1. MoNiP2(21-30) slab (P63/mmc, No. 194): ML-DFT-r2SCAN electron work function 4.92 eV
2. CdGa2Se2S2 (R-3m), Cd vacancy, in the growth that favours it most: ML-r²SCAN+rVV10 with HSE06 band edges (remark: further charges may be stable) formation energy with the Fermi level at midgap 1.76 eV
3. AgPt2(PO4)2 (Fddd): ML-DFT-r2SCAN plasma frequency 1.27 eV
4. Re3S4Se2 (Pbcn, No. 60): ML-r²SCAN+rVV10 average linear thermal expansion coefficient at 300 K 6.8 ppm/K
5. Bi7CdK7Te17Zn2 (P4212, No. 90), iodine substitutional on tellurium: ML-DFT-HSE06 (remark: further charges may be stable) transition level ε(1+/0) measured from the VBM 1.26 eV
6. Ba0.5Ca0.5Hf0.25Sn0.75O3/CaZrO3 heterojunction, (001) orientation, at the in-plane lattice constant of PbSnO3: an ML model of a dielectric-dependent hybrid+SOC (remark: this method failed a lab check) conduction band lineup (CaZrO3 measured from Ba0.5Ca0.5Hf0.25Sn0.75O3) 1.32 eV
7. monolayer WS2 on Fe(110): ML-r²SCAN+rVV10 with HSE06 band edges (remark: this method failed a lab check) n-type Schottky barrier height 0.78 eV
8. glassy ZrTiTa (atomic ratio Zr:Ti:Ta = 42:32:26): ML-DFT-r2SCAN (remark: a learned potential made the glass; the modulus is about 15% above a fully relaxed glass's) Young modulus 77 GPa